Tb2Ti2O7 in C2/m was studied in ML-r2SCAN, where its mean electron effective mass equals 5.9 electron masses.
Niobium at the zirconium position in zirconium molybdate (ZrMo2O8) in No. 12 was studied in ML-HSE06 (remark: further charges may be stable), where its transition level above valence band (+1/0) equals 3.49 eV.
Within ML-r2SCAN, V3Zr in contact with silica (remark: a learned potential made the glass; this method failed a lab check) is found to have an effective work function of 3.67 eV.
glassy In21.8Sn8.1W5.3O64.8 was studied in ML-r2SCAN+rVV10 (remark: a learned potential made the glass), where its Young's modulus equals 101 GPa.
Within ML-r2SCAN, Sr2Pd2Ga3 in No. 12 is found to have a formation energy of -0.66 eV per atom.
the interface of InGaAs (87.5% In) with Zn0.125Cd0.875S0.625Se0.375, pseudomorphic on GaSb(001) was studied in ML-HSE06 with spin–orbit coupling (remark: this method failed a lab check), where its hole barrier from the first layer into the second equals 0.96 eV.
Within ML-r2SCAN+D3, amorphous Ga28Ge10S62 (remark: a learned potential made the glass) is found to have an estimated gap without tail states of 2.34 eV.
A neutral germanium monovacancy in Sr2Ge3O8 in No. 212 (Ge-rich) was studied in ML-r2SCAN, where its formation energy equals 8.70 eV.
P-4m2 InGaP2(001) [zincblende (100)] on top of Pnnm chromium diphosphide (101) was studied in ML-r2SCAN+rVV10 with HSE06 band edges, where its valence offset (film less substrate) equals -0.22 eV.
glassy Si–Ta–O–N (36 at.% Si, 1.9 at.% Ta, 32.9 at.% O and 29.2 at.% N) was studied in ML-r2SCAN with HSE06's shift (remark: a learned potential made the glass; this method failed a lab check), where its estimated Tauc gap equals 4.14 eV.
Within an ML model of a dielectric-dependent hybrid with spin–orbit coupling, the interface of potassium tantalate with lanthanum scandate, pseudomorphic on SrHf0.5Ti0.5O3(001) (remark: this method failed a lab check) is found to have an electron barrier from the first layer into the second of 2.54 eV.
Within ML-r2SCAN+rVV10, the (010) facet of ordered YTe0.75Se0.25 in No. 64 is found to have a surface energy of 0.57 J/m².
a ruthenium(0001)/orthorhombic perovskite-structured yttrium orthoaluminate (100) stack was studied in ML-r2SCAN+rVV10 with HSE06 band edges, where its electron barrier equals 3.41 eV.
Within ML-r2SCAN, crystalline Hf3NbN4 in contact with silica (remark: a learned potential made the glass; this method failed a lab check) is found to have an effective work function of 4.76 eV.
Within ML-r2SCAN+rVV10, TiCu3S2 in No. 166 is found to have a formation energy of -0.52 eV per atom.
SrV2(P2O7)2 in P-421m was studied in ML-HSE06, where its electronic permittivity equals 2.82.
Within ML-r2SCAN, Ba2HgV in No. 225 is found to have a bulk modulus of 24.4 GPa.
Within ML-r2SCAN, YCuAuGa2 in No. 107 is found to have a shear modulus of 33.0 GPa.
C7H15F6N2O2P in P21 was studied in ML-r2SCAN, where its electronic permittivity by r2SCAN equals 2.19.
TlBO3 in No. 14 was studied in ML-r2SCAN and r2SCAN+rVV10, where its electronic permittivity equals 4.37.
Within ML-r2SCAN, Pt3Pb deposited on gallium antimonide (100) is found to have an interface energy of -0.71 J/m².
Ca2SrWO6 in No. 4 was studied in ML-r2SCAN, where its formation energy equals -3.05 eV per atom.
Within ML-r2SCAN with hybrid band edges, amorphous Pr0.6Zr0.4O1.7 on monolayer WS2 (remark: a learned potential made the glass; this method failed a lab check; 4f levels left out) is found to have an electron barrier of 3.03 eV.
Sc3Ni2In3 in No. 189 was studied in ML-HSE06, where its estimated band gap equals 0.00 eV.